{"compound": "amorphous B79N21 at 2.633 g/cm³", "method": "ML-r²SCAN+rVV10", "remark": "a learned potential made the glass", "ΔE_form [eV per atom]": -0.22}
{"compound": "FrLi(NH2)2", "space_group": "P6222", "method": "ML-r2SCAN", "static dielectric constant ε0": 9.2}
{"compound": "BAs(100) (F-43m) on top of HfSiO4(101) (I41/amd)", "method": "ML-r²SCAN+rVV10", "remark": "this method failed a lab check", "ideal work of separation (W_sep) [J/m^2]": 1.32}
{"compound": "RhBi2 on 6H-SiC(000-1)", "method": "ML-r²SCAN with HSE06 band edges", "remark": "this method failed a lab check", "electron barrier height [eV]": 1.13}
{"compound": "orthorhombic Rb3LaY2Te6", "space_group": "Cmc21, #36", "method": "ML-r²SCAN+rVV10", "electron effective mass [mₑ]": 0.61}
{"compound": "orthorhombic Al6Co2SiNi3", "space_group": "Fmmm, #69", "method": "ML-r2SCAN", "estimated energy gap [eV]": 0.00}
{"compound": "monoclinic ScI3", "space_group": "C2/m, #12", "method": "ML-r²SCAN+rVV10", "elastic shear modulus [GPa]": 9.1}
{"compound": "In0.1875Al0.8125As0.3125P0.6875/GaAsP (P content 56.25%) interface (substrate: GaAs(001))", "method": "ML-HSE06 + SOC", "remark": "this method failed a lab check", "Ec(GaAs0.4375P0.5625) - Ec(In0.1875Al0.8125As0.3125P0.6875) [eV]": 0.28}
{"compound": "rhombohedral Pt3Cd2Ga", "space_group": "R-3m, #166", "method": "ML-r2SCAN", "E_form [eV per atom]": -0.52}
{"compound": "rhombohedral Zn3Al2Se6", "space_group": "R3, #146", "method": "ML-r2SCAN", "r2SCAN-BTE orientationally averaged lattice thermal conductivity at 300 K in the isotopically pure limit [W/m-K]": 6.7}
{"compound": "Ca3Sb2P", "space_group": "P-62m", "system": "(10-12) surface", "method": "an ML model of the study of adsorption in HSE06 (starting from r²SCAN+rVV10's structures)", "adsorption energy E_ads of O at the HSE06 level [eV]": -0.64}
{"compound": "monolayer BiOBr contacted by TiC(100)", "method": "ML-r²SCAN+rVV10 with HSE06 band edges", "remark": "this method failed a lab check", "electron barrier height [eV]": -0.20}
{"compound": "KBiMgSe3", "space_group": "P21/m", "system": "(100) surface", "method": "ML-r²SCAN+rVV10", "ionization potential (IP) [eV]": 4.50}
{"compound": "cubic Ti3ZrN4", "space_group": "Pm-3m, #221", "system": "Zr_Ti–Ti_Zr double antisite, charge: 0", "method": "ML-r2SCAN", "antisite pair formation energy (nearby sites) [eV]": -0.22}
{"compound": "HfTi/a-ZrO2 interface", "method": "ML-r2SCAN", "remark": "a learned potential made the glass", "unrelaxed work of separation [J/m^2]": 4.67}
{"compound": "tetragonal TaV2CrMo2Pt14", "space_group": "P4/mmm, #123", "method": "ML-r²SCAN, quasi-harmonic to first order", "mean linear thermal expansion coefficient at 300 K from r2SCAN [ppm/K]": 8.3}
{"compound": "CuGa3O6", "space_group": "Pna21", "system": "Cu and Ga on each other's sites, charge: 0", "method": "ML-r2SCAN", "antisite pair formation energy (nearby sites) [eV]": 0.42}
{"compound": "rhombohedral GaRuF6", "space_group": "R-3, #148", "method": "ML-r2SCAN", "elastic shear modulus [GPa]": 40.2}
{"compound": "trigonal Ho2LuAlO6", "space_group": "P3, #143", "method": "ML-r²SCAN+U", "hole effective mass mp* [mₑ]": 3.3}
{"compound": "Mn3Fe2NiPd6", "space_group": "P-3m1", "method": "ML-r2SCAN", "B0 [GPa]": 159}
{"compound": "Cs7Cd2In4Te4As5", "space_group": "R3", "method": "ML-HSE06", "estimated energy gap [eV]": 1.73}
{"compound": "rhombohedral As2Te3", "space_group": "R3c, #161", "system": "(11-20) face", "method": "ML-r²SCAN+D4", "ionization potential (IP) [eV]": 5.02}
{"compound": "orthorhombic ZrO(NO3)2", "space_group": "Pbcn, #60", "method": "ML-r²SCAN+rVV10", "hole effective mass mp* [mₑ]": 7.2}
{"compound": "ScMg5Pd6", "space_group": "P-3m1", "system": "(0001) surface", "method": "an ML model of the study of adsorption in HSE06 (starting from r²SCAN's structures)", "adsorption energy E_ads of H at the HSE06 level [eV]": -0.38}